Surrogate-model predictions for possibly hypothetical materials (not calculations)

cubic PtAsP (100) surface in P2<sub>1</sub>3, from the bulk band edges
functional: ML-r2SCAN meta-GGA
ionization energy: 5.57 eV

rhombohedral GaZnAsS (01-18) surface in R3m, from the bulk band edges
functional: ML-HSE06 hybrid DFT
ionization energy: 5.55 eV

tetragonal GdB<sub>2</sub>O<sub>5</sub>H (130) surface in I4/m, from the bulk band edges
functional: ML-r2SCAN meta-GGA
ionization energy: 7.08 eV

tetragonal AgHF<sub>2</sub> (310) surface in P4/mbm, from the bulk band edges
functional: ML-r2SCAN meta-GGA
ionization energy: 6.79 eV

tetragonal Mn<sub>2</sub>GeO<sub>4</sub> (100) surface in P-42m, from the bulk band edges
functional: ML-HSE06 hybrid DFT
ionization energy: 6.88 eV

Rb4MoS5 in P21, (001) surface, from the bulk band edges
functional: ML-HSE06 hybrid DFT
ionization energy: 4.05 eV

triclinic Cd<sub>4</sub>Be<sub>5</sub>Te<sub>8</sub>S (10-1) surface in P1, from the bulk band edges
functional: ML-r2SCAN+rVV10
ionization energy: 5.48 eV

CaMn2Cr2P5O20 in Pc, (010) surface, from the bulk band edges
functional: ML-r2SCAN+U
ionization energy: 7.51 eV